monoclinic DyMg₅Pt₆ in P2/m, No. 10 was studied in ML-r²SCAN, where its unscreened intraband plasma energy equals 5.75 eV.
orthorhombic In₉CuNi₄C₅ in Pmn2₁, No. 31 was studied in ML-r²SCAN, where its unscreened intraband plasma energy equals 3.19 eV.